# Machine-learning estimates (not first-principles results)

Li6SrF8 in P-62c | ML-r²SCAN | hole mass: 8 m_e
C16H14INS in P-1 | ML-r2SCAN+rVV10 | hole mass: 8 m_e
SrCaSi2O6 in C2/c | ML-r²SCAN | hole mass: 4 m_e
nitrosyl hexafluorophosphate ((NO)(PF6)) in P212121 | ML-r2SCAN+rVV10 | hole mass: 30 m_e
SnK2H5F in I4mm | ML-r²SCAN | hole mass: 1.1 m_e
K9GaO6 in P1 | ML-r²SCAN | hole mass: 22 m_e
K5Y3SiSnSeS10 in P-1 | ML-r2SCAN+rVV10 | hole mass: 2.5 m_e
ordered K0.25Li0.25Na0.5I in I222 | ML-r2SCAN+rVV10 | hole mass: 1.9 m_e
SnSc2F8 in C2/m | ML-r²SCAN | hole mass: 3 m_e
ZnCa2TeO6 in R-3m | ML-r²SCAN | hole mass: 2.0 m_e
C7Na4S3 in P1 | ML-r2SCAN+rVV10 | hole mass: 2.1 m_e
Ra3Li2HfSi2Ag4O12 in P-1, carriers: holes | ML-HSE06 with spin-orbit coupling where it matters, averaged at 300 K, over all directions | mean hole mass in HSE06: 2.3 mₑ